KxAg1−xNbO3 (x = 0.5)/KxNa1−xNbO3 (x = 0.5) heterojunction, (001) orientation, at the in-plane lattice constant of KTaO3 / an ML model of a dielectric-dependent hybrid+SOC (remark: this method failed a lab check) / conduction band lineup (K0.5Na0.5NbO3 measured from K0.5Ag0.5NbO3) 0.02 eV
β-Al1.25In0.25Ga0.5O3/β-(AlxGa1−x)2O3 (x = 0.125) heterojunction, (001) orientation, at the in-plane lattice constant of β-Al1.25Ga0.75O3 / an ML model of a dielectric-dependent hybrid+SOC (remark: this method failed a lab check) / conduction band lineup (β-Al0.25Ga1.75O3 measured from β-Al1.25In0.25Ga0.5O3) -0.43 eV
β-(InxGa1−x)2O3 (x = 0.25)/β-(AlxGa1−x)2O3 (x = 0.125) heterojunction, (010) orientation, at the in-plane lattice constant of β-Ga2O3 / an ML model of a dielectric-dependent hybrid+SOC (remark: this method failed a lab check) / conduction band lineup (β-Al0.25Ga1.75O3 measured from β-In0.5Ga1.5O3) 0.75 eV
β-AlxIn1−xGaO3 (x = 0.75)/β-(AlxGa1−x)2O3 (x = 0.625) heterojunction, (010) orientation, at the in-plane lattice constant of β-Al0.75In0.5Ga0.75O3 / an ML model of a dielectric-dependent hybrid+SOC (remark: this method failed a lab check) / conduction band lineup (β-Al1.25Ga0.75O3 measured from β-Al0.75In0.25GaO3) 0.69 eV
β-Al0.5Ga1.5O3/β-Al1.25Ga0.75O3 on β-Al0.75In0.25GaO3(010) / an ML model of a dielectric-dependent hybrid+SOC (remark: this method failed a lab check) / conduction band lineup (β-Al1.25Ga0.75O3 measured from β-Al0.5Ga1.5O3) 0.81 eV
LaScO3/SrSnO3 heterojunction, (001) orientation, at the in-plane lattice constant of SrTiO3 / an ML model of a dielectric-dependent hybrid+SOC (remark: this method failed a lab check) / conduction band lineup (SrSnO3 measured from LaScO3) -2.39 eV
BiYO3/PbSnO3 on BaHf0.5Sn0.5O3(001) / an ML model of a dielectric-dependent hybrid+SOC (remark: this method failed a lab check) / conduction band lineup (PbSnO3 measured from BiYO3) -1.06 eV
β-Al0.5In0.25Ga1.25O3/β-AlInxGa1−xO3 (x = 0.25) heterojunction, (010) orientation, at the in-plane lattice constant of β-Ga2O3 / an ML model of a dielectric-dependent hybrid+SOC (remark: this method failed a lab check) / conduction band lineup (β-AlIn0.25Ga0.75O3 measured from β-Al0.5In0.25Ga1.25O3) 0.40 eV
β-(AlxGa1−x)2O3 (x = 0.125)/β-Ga2O3 heterojunction, (001) orientation, at the in-plane lattice constant of β-Al0.75Ga1.25O3 / an ML model of a dielectric-dependent hybrid+SOC (remark: this method failed a lab check) / conduction band lineup (β-Ga2O3 measured from β-Al0.25Ga1.75O3) -0.20 eV
BaxSr1−xTiO3 (x = 0.5)/SrHfO3 heterojunction, (001) orientation, at the in-plane lattice constant of SrZr0.5Sn0.5O3 / an ML model of a dielectric-dependent hybrid+SOC (remark: this method failed a lab check) / conduction band lineup (SrHfO3 measured from Ba0.5Sr0.5TiO3) 2.36 eV
BaxPb1−xZrO3 (x = 0.5)/LaAlxSc1−xO3 (x = 0.25) heterojunction, (001) orientation, at the in-plane lattice constant of Ba0.5Sr0.5Hf0.5Sn0.5O3 / an ML model of a dielectric-dependent hybrid+SOC (remark: this method failed a lab check) / conduction band lineup (LaAl0.25Sc0.75O3 measured from Ba0.5Pb0.5ZrO3) 1.45 eV
SrHfO3/LaAlxLu1−xO3 (x = 0.5) heterojunction, (001) orientation, at the in-plane lattice constant of La0.5Y0.5Al0.25Lu0.75O3 / an ML model of a dielectric-dependent hybrid+SOC (remark: this method failed a lab check) / conduction band lineup (LaAl0.5Lu0.5O3 measured from SrHfO3) 0.76 eV
β-AlGaO3/β-Sc1.5Ga0.5O3 on β-AlGaO3(−201) / an ML model of a dielectric-dependent hybrid+SOC (remark: this method failed a lab check) / conduction band lineup (β-Sc1.5Ga0.5O3 measured from β-AlGaO3) 0.58 eV
PbTiO3/K0.5Ag0.5Ta0.5Sb0.5O3 heterojunction, (001) orientation, at the in-plane lattice constant of BiAl0.25Sc0.75O3 / an ML model of a dielectric-dependent hybrid+SOC (remark: this method failed a lab check) / conduction band lineup (K0.5Ag0.5Ta0.5Sb0.5O3 measured from PbTiO3) 1.14 eV
CaxPb1−xSnO3 (x = 0.5)/BiScO3 heterojunction, (001) orientation, at the in-plane lattice constant of Ca0.5Pb0.5SnO3 / an ML model of a dielectric-dependent hybrid+SOC (remark: this method failed a lab check) / conduction band lineup (BiScO3 measured from Ca0.5Pb0.5SnO3) 0.30 eV
LaAlO3/BiAlxSc1−xO3 (x = 0.75) heterojunction, (001) orientation, at the in-plane lattice constant of K0.5Ag0.5TaO3 / an ML model of a dielectric-dependent hybrid+SOC (remark: this method failed a lab check) / conduction band lineup (BiAl0.75Sc0.25O3 measured from LaAlO3) -1.49 eV
NaTaxSb1−xO3 (x = 0.5)/PbHfxGe1−xO3 (x = 0.25) heterojunction, (001) orientation, at the in-plane lattice constant of K0.5Na0.5TaO3 / an ML model of a dielectric-dependent hybrid+SOC (remark: this method failed a lab check) / conduction band lineup (PbHf0.25Ge0.75O3 measured from NaTa0.5Sb0.5O3) -0.70 eV
SrSnO3/CaxPb1−xTiO3 (x = 0.5) heterojunction, (001) orientation, at the in-plane lattice constant of K0.5Ag0.5TaO3 / an ML model of a dielectric-dependent hybrid+SOC (remark: this method failed a lab check) / conduction band lineup (Ca0.5Pb0.5TiO3 measured from SrSnO3) -0.23 eV
AgNbO3/LaScO3 heterojunction, (001) orientation, at the in-plane lattice constant of KTaO3 / an ML model of a dielectric-dependent hybrid+SOC (remark: this method failed a lab check) / conduction band lineup (LaScO3 measured from AgNbO3) 3.18 eV
CaSnO3/CaHfxSn1−xO3 (x = 0.5) heterojunction, (001) orientation, at the in-plane lattice constant of YInO3 / an ML model of a dielectric-dependent hybrid+SOC (remark: this method failed a lab check) / conduction band lineup (CaHf0.5Sn0.5O3 measured from CaSnO3) 2.07 eV
β-Al0.75In0.25GaO3/β-Al1.5Ga0.5O3 on β-Ga2O3(−201) / an ML model of a dielectric-dependent hybrid+SOC (remark: this method failed a lab check) / conduction band lineup (β-Al1.5Ga0.5O3 measured from β-Al0.75In0.25GaO3) 0.67 eV
β-Al0.75In0.5Ga0.75O3/β-(AlxGa1−x)2O3 (x = 0.25) heterojunction, (010) orientation, at the in-plane lattice constant of β-Al1.25In0.5Ga0.25O3 / an ML model of a dielectric-dependent hybrid+SOC (remark: this method failed a lab check) / conduction band lineup (β-Al0.5Ga1.5O3 measured from β-Al0.75In0.5Ga0.75O3) 0.49 eV
β-Al0.5In0.25Ga1.25O3/β-(AlxGa1−x)2O3 (x = 0.25) heterojunction, (001) orientation, at the in-plane lattice constant of β-AlGaO3 / an ML model of a dielectric-dependent hybrid+SOC (remark: this method failed a lab check) / conduction band lineup (β-Al0.5Ga1.5O3 measured from β-Al0.5In0.25Ga1.25O3) 0.28 eV
SrTiO3/AgTaxSb1−xO3 (x = 0.75) heterojunction, (001) orientation, at the in-plane lattice constant of NaNbO3 / an ML model of a dielectric-dependent hybrid+SOC (remark: this method failed a lab check) / conduction band lineup (AgTa0.75Sb0.25O3 measured from SrTiO3) 0.14 eV
SrHfO3/LaScO3 heterojunction, (001) orientation, at the in-plane lattice constant of SrZr0.5Hf0.5O3 / an ML model of a dielectric-dependent hybrid+SOC (remark: this method failed a lab check) / conduction band lineup (LaScO3 measured from SrHfO3) 0.21 eV
PbZr0.25Ti0.75O3/Ba0.5Ca0.5Hf0.75Ti0.25O3 on KTaO3(001) / an ML model of a dielectric-dependent hybrid+SOC (remark: this method failed a lab check) / conduction band lineup (Ba0.5Ca0.5Hf0.75Ti0.25O3 measured from PbZr0.25Ti0.75O3) 0.96 eV
BaSnO3/KTaO3 heterojunction, (001) orientation, at the in-plane lattice constant of KTaO3 / an ML model of a dielectric-dependent hybrid+SOC (remark: this method failed a lab check) / conduction band lineup (KTaO3 measured from BaSnO3) 0.38 eV
SrZrO3/Ba0.5Ca0.5Sn0.75Ti0.25O3 heterojunction, (001) orientation, at the in-plane lattice constant of AgTaO3 / an ML model of a dielectric-dependent hybrid+SOC (remark: this method failed a lab check) / conduction band lineup (Ba0.5Ca0.5Sn0.75Ti0.25O3 measured from SrZrO3) -0.82 eV
LaScO3/PbZrO3 on Ba0.5Pb0.5TiO3(001) / an ML model of a dielectric-dependent hybrid+SOC (remark: this method failed a lab check) / conduction band lineup (PbZrO3 measured from LaScO3) -2.18 eV
LaAl0.25In0.75O3/CaHfO3 on NdScO3(001) / an ML model of a dielectric-dependent hybrid+SOC (remark: this method failed a lab check) / conduction band lineup (CaHfO3 measured from LaAl0.25In0.75O3) 0.64 eV
LaScO3/SrSnO3 heterojunction, (001) orientation, at the in-plane lattice constant of PbZr0.75Sn0.25O3 / an ML model of a dielectric-dependent hybrid+SOC (remark: this method failed a lab check) / conduction band lineup (SrSnO3 measured from LaScO3) -2.66 eV
β-AlGaO3/β-AlInxGa1−xO3 (x = 0.25) heterojunction, (010) orientation, at the in-plane lattice constant of β-Ga2O3 / an ML model of a dielectric-dependent hybrid+SOC (remark: this method failed a lab check) / conduction band lineup (β-AlIn0.25Ga0.75O3 measured from β-AlGaO3) -0.47 eV